# Properties predicted by machine learning for known or invented materials (not simulated directly)

With ML-r²SCAN with HSE06 band edges, we obtain for Cd on the Bi site (CdBi) in Bi2CdO4 (P42/mbc) (remark: further charges may be stable) a transition level above valence band (0/-1) of 1.05 eV.

With ML-r²SCAN+rVV10 with HSE06 band edges, we obtain for substitutional Li on the Mg site (LiMg) in Mg2Al2Se5 (P-3m1) (remark: further charges may be stable) a transition level above valence band (0/-1) of 0.58 eV.

Calculations on a native Be interstitial (Be_{i}) in SrBeBr2F2 (Fmmm) with ML-DD-RSH-CAM (remark: further charges may be stable) yield a transition level above valence band (0/-1) of 6.78 eV.

With ML-DD-RSH-CAM, we obtain for a native Zr interstitial (Zr_{i}) in Y4Zr5Cu2O19 (C2/m) (remark: further charges may be stable) a transition level above valence band (0/-1) of 2.98 eV.

With ML-hybrid DFT (HSE06), we obtain for Fe on Sb's site in ScNiSb (F-43m) (remark: further charges may be stable) a transition level above valence band (0/-1) of 0.02 eV.

With ML-r²SCAN+rVV10 with HSE06 band edges, we obtain for substitutional Li on the Mg site (LiMg) in Mg3Be3Al6CdSe16 (C2/c) (remark: further charges may be stable) a transition level above valence band (0/-1) of 0.78 eV.

Calculations on substitutional Li on the Cd site (LiCd) in ordered CdTe0.25Se0.75 (P-43m) with ML-r²SCAN+rVV10 with HSE06 band edges (remark: further charges may be stable) yield a transition level above valence band (0/-1) of 0.10 eV.

With ML-DD-RSH-CAM, we obtain for a native Br interstitial (Br_{i}) in CsMo2Br7 (I41/amd) (remark: further charges may be stable) a transition level above valence band (0/-1) of 2.02 eV.

With ML-hybrid DFT (HSE06), we obtain for a P monovacancy (VP) in CdAl2GeP4 (I-42m) (remark: further charges may be stable) a transition level above valence band (0/-1) of 1.28 eV.

Calculations on substitutional Nb on the Si site (NbSi) in Cu2BeSiSe4 (I-42m) with ML-r²SCAN with HSE06 band edges (remark: further charges may be stable) yield a transition level above valence band (0/-1) of 1.23 eV.

With ML-hybrid DFT (HSE06), we obtain for N on O's site in YBO2Te (Cmc21) (remark: further charges may be stable) a transition level above valence band (0/-1) of 0.02 eV.

With ML-r²SCAN with HSE06 band edges, we obtain for O on the F site (OF) in (O2)PbF5 (P-1) (remark: further charges may be stable) a transition level above valence band (0/-1) of 2.33 eV.

Calculations on substitutional Li on the Zn site (LiZn) in K2Zn(H2P2O7)2·2H2O (P-1) with ML-r²SCAN with HSE06 band edges (remark: further charges may be stable) yield a transition level above valence band (0/-1) of 2.14 eV.

Calculations on substitutional N on the O site (NO) in Ba2Bi2O5 (P21/c) with ML-hybrid DFT (HSE06) (remark: further charges may be stable) yield a transition level above valence band (0/-1) of 1.18 eV.

With ML-DD-RSH-CAM, we obtain for substitutional Ge on the P site (GeP) in HgP2 (P43212) (remark: further charges may be stable) a transition level above valence band (0/-1) of 0.44 eV.

With ML-r²SCAN with HSE06 band edges, we obtain for substitutional Hf on the Y site (HfY) in Y2ZnS4 (Pnma) (remark: further charges may be stable) a transition level above valence band (0/-1) of 3.32 eV.

With ML-hybrid DFT (HSE06), we obtain for an O monovacancy (VO) in NaLi2TaO4 (C2/c) (remark: further charges may be stable) a transition level above valence band (0/-1) of 5.56 eV.

With ML-r²SCAN with HSE06 band edges, we obtain for substitutional F on the S site (FS) in copper niobium sulfide (P-43m) (remark: further charges may be stable) a transition level above valence band (0/-1) of 2.56 eV.

With ML-hybrid DFT (HSE06), we obtain for substitutional Ni on the Zn site (NiZn) in Zn2SnSiP4 (I-4) (remark: further charges may be stable) a transition level above valence band (0/-1) of 1.09 eV.

Calculations on a Ga monovacancy (VGa) in YGa7Se20 (Cm) with ML-hybrid DFT (HSE06) (remark: further charges may be stable) yield a transition level above valence band (0/-1) of 0.51 eV.

With ML-r²SCAN with HSE06 band edges, we obtain for Bi on the O site (BiO) in bismuth oxide (P-4) (remark: further charges may be stable) a transition level above valence band (0/-1) of 2.19 eV.

Calculations on substitutional Rb on the Ba site (RbBa) in BaNbSbO6 (P-31c) with ML-DD-RSH-CAM (remark: further charges may be stable) yield a transition level above valence band (0/-1) of 1.99 eV.

Calculations on Bi vacancy in Ti2Pt2BiAs (Pm) with ML-hybrid DFT (HSE06) (remark: further charges may be stable) yield a transition level above valence band (0/-1) of 0.56 eV.

Calculations on Cr on Dy's site in DyHfO3 (Pnma) with ML-r²SCAN with HSE06 band edges (remark: further charges may be stable; 4f levels left out) yield a transition level above valence band (0/-1) of 1.08 eV.

Calculations on an Ag monovacancy (VAg) in BaAgScS3 (Cmcm) with ML-hybrid DFT (HSE06) (remark: further charges may be stable) yield a transition level above valence band (0/-1) of 0.03 eV.

With ML-DD-RSH-CAM, we obtain for a H monovacancy (VH) in KBeH3 (P63/mmc) (remark: further charges may be stable) a transition level above valence band (0/-1) of 5.20 eV.

With ML-hybrid DFT (HSE06), we obtain for substitutional Rh on the La site (RhLa) in Ca4LaO(AlO3)3 (Cm) (remark: further charges may be stable) a transition level above valence band (0/-1) of 2.71 eV.

Calculations on substitutional C on the O site (CO) in beta-silver aluminate with ML-DD-RSH-CAM (remark: further charges may be stable) yield a transition level above valence band (0/-1) of 2.91 eV.

With ML-r²SCAN with HSE06 band edges, we obtain for substitutional Nd on the Zn site (NdZn) in ZnSiAsP (I212121) (remark: further charges may be stable; 4f levels left out) a transition level above valence band (0/-1) of 1.73 eV.

Calculations on substitutional Se on the O site (SeO) in Mg3Nb6O11 (P-3m1) with ML-r²SCAN with HSE06 band edges (remark: further charges may be stable) yield a transition level above valence band (0/-1) of 1.47 eV.

With ML-PBE0, we obtain for substitutional N on the O site (NO) in zircon (ZrSiO4) (remark: further charges may be stable) a transition level above valence band (0/-1) of 2.88 eV.

With ML-hybrid DFT (HSE06), we obtain for a native As interstitial (As_{i}) in Cs3AlAs2 (P-1) (remark: further charges may be stable) a transition level above valence band (0/-1) of 0.58 eV.